compound; symmetry; system; functional; remark; result
BaPtGe2; Cmcm; (151) facet; ML-RPBE; -; RPBE adsorption energy of H -0.06 eV
Li3HSe; Pm-3m; -; ML-r²SCAN; -; modulus of rigidity 36.1 GPa
K6Rb2Th3H8Cl20; P-3m1; -; ML-HSE; -; estimated Eg 3.78 eV
β-AlGa0.75In0.25O3/β-Ga0.5Al1.5O3 heterojunction, strained to β-Al1.25Ga0.75O3 (010); -; -; an ML model of a dielectric-dependent hybrid+SOC; this method failed a lab check; CBO (second layer − the first layer) 1.00 eV
Mn3Zn6Pd2Pt2Rh2; Pmm2; -; ML-r²SCAN; -; estimated Eg 0.00 eV
RuGa contact to AlN(0001); -; -; ML-r²SCAN; -; interface energy 2.21 J/m2
Sr3P6O6N8; P-3; -; ML-r²SCAN; -; effective mass of electrons 0.83 mₑ
copper (Cu); -; dilute Sn impurity; ML-r²SCAN; -; heat of solution with respect to the pure elemental solute 0.53 eV